a film of hexagonal BeO (10-10) on cubic RbCaF3 (110) was studied in ML-r2SCAN+rVV10 with HSE06 band edges, where its hole barrier from BeO into RbCaF3 equals 2.12 eV. rhombohedral HfSn15S32 (hafnium tin sulfide) (R-3m, No. 166) (at 300 K) was studied in ML-r2SCAN, where its isotopically pure lattice thermal conductivity equals 5.6 W m-1 K-1. Within ML-r2SCAN, Si (111) covered by ErPt3, with segregated As is found to have an interfacial energy per unit area (γ_int) of -0.16 J/m². Within ML-r2SCAN, the (1 1 1) cubic trisodium bismuthide surface (Fm-3m, No. 225) is found to have an E_vac − E_VBM of 2.67 eV.